ML estimates.

Q: What does ML-DFT-HSE06 give for Al-La-O-N glass (cation ratio Al:La = 72:28, N/(N+O) = 0.08) (remark: a learned potential made the glass)?
A: The predicted band gap (tail states included) is 4.50 eV.